formula, symmetry, case, theory, remark, result
La6Pd2C, No. 14, -, ML-DFT (r2SCAN), -, bare plasma frequency ωpl 1.65 eV
NaUBr6, No. 5, -, ML-r2SCAN+U, -, electron effective mass m* 13.8 m0
P41212 MgAs4(100) with a Pnma PtSi(100) overlayer, -, -, ML-r2SCAN+rVV10 with HSE06 band edges, this method failed a lab check, n-SBH 0.91 eV
BeGe2I8, P1, -, ML-r2SCAN+U+rVV10, -, estimated energy band gap 1.98 eV
crystalline TaAlC2 on amorphous HfO2 with 2 O/nm² between them, -, -, ML-DFT (r2SCAN), a learned potential made the glass, ideal work of separation with unrelaxed surfaces 3.40 J/m^2
K3YPu2Te6, C2/m, -, ML-hybrid DFT (HSE06), -, high-frequency relative permittivity 5.82
BaTiO3, C2221, "K on Ba's site, in the growth that favours it most", ML-r2SCAN with HSE06 band edges, further charges may be stable, formation energy (EF = Eg/2) 0.07 eV
P-62m CaAgP(10-10) with an I41/amd Sn(110) overlayer, -, -, ML-r2SCAN+rVV10 with HSE06 band edges, this method failed a lab check, n-SBH 0.09 eV
AgNTe2, No. 65, "neutral nitrogen-site vacancy (V_N), at the N-rich extreme", ML-r2SCAN+rVV10, -, E_f 1.39 eV
Fm-3m Na2O(111)/P42/mnm TaO2(100), -, -, ML-r2SCAN+rVV10, this method failed a lab check, work of separation 0.43 J/m^2
ZrCu2GeO6, No. 43, -, ML-DFT (r2SCAN), -, high-frequency relative permittivity 4.89
arsenic dioxide, No. 136, -, ML-DFT (r2SCAN), -, shear elastic modulus 79 GPa
BaVN4, No. 7, -, ML-DFT (r2SCAN), -, estimated energy band gap 0.14 eV
Li3Mg2BSe4O, No. 14, -, ML-hybrid DFT (HSE06), -, estimated energy band gap 3.76 eV
Cs2SrTe2 (2 1 1), No. 72, -, ML-r2SCAN+rVV10, -, surface formation energy 0.28 J/m^2
amorphous As29Mg27Se44, -, -, ML-r2SCAN+rVV10, a learned potential made the glass, Young's modulus of elasticity 33.0 GPa